# Approximate values from a learned model for known or invented materials (not simulated directly)

ML-r2SCAN run on orthorhombic Ti₄AgIn in Cmmm, (111) surface plane finished: E_vac − E_F = 3.94 eV
ML-PBEsol run on orthorhombic Mn₅Ho₄Se in Immm, (103) surface plane finished: E_vac − E_F = 3.31 eV